Be(0001)/Li₂SiO₃(100) (lithium metasilicate type) interface by ML-r²SCAN+rVV10 with HSE06 band edges => n-SBH 4.7 eV
AgMg(110) on NaF(110) (rock salt structure) by ML-r²SCAN+rVV10 with HSE06 band edges => n-SBH 2.0 eV
Zn(0001)/BeO(10−10) (wurtzite type) interface by ML-r²SCAN+rVV10 with HSE06 band edges => n-SBH 4.9 eV
Cu(111)/ZnTiO₃(0001) (ilmenite type) interface by ML-r²SCAN+rVV10 with HSE06 band edges => n-SBH 2.2 eV
Pd(001)/ThO₂(110) (fluorite type) interface by ML-r²SCAN+rVV10 with HSE06 band edges => n-SBH 3.7 eV
Au(111)/Y₂Si₂O₇(110) (thortveitite type) interface by ML-r²SCAN+rVV10 with HSE06 band edges => n-SBH 3.4 eV
CuPd(110)/GeO₂(110) (rutile structure) interface by ML-r²SCAN+rVV10 with HSE06 band edges => n-SBH 0.8 eV
In(101)/LaInO₃(100) (orthorhombic perovskite type) interface by ML-r²SCAN+rVV10 with HSE06 band edges => n-SBH 1.2 eV
Tl(0001)/LiAlO₂(100) (γ-LiAlO2 type) interface by ML-r²SCAN+rVV10 with HSE06 band edges => n-SBH 2.0 eV
Re(0001)/Sr₂TiO₄(001) (K2NiF4 type) interface by ML-r²SCAN+rVV10 with HSE06 band edges => n-SBH 0.3 eV
Au(111) on YVO4(100) (zircon structure) by ML-r²SCAN+rVV10 with HSE06 band edges => n-SBH 0.7 eV
Pt3Sn(111) on ScPO4(100) (zircon structure) by ML-r²SCAN+rVV10 with HSE06 band edges => n-SBH 2.6 eV